| compound | space group | functional | result |
|---|---|---|---|
| SnF₃ (111)/Bi₂Te₂Se (0001) heterojunction | - | ML-r²SCAN+rVV10 with HSE06 band edges | hole barrier from SnF₃ into Bi₂Te₂Se -1.83 eV |
| Ti₂MoC₂(201̄) surface | C2/m | ML-DFT (r2SCAN) | work function Φ 3.99 eV |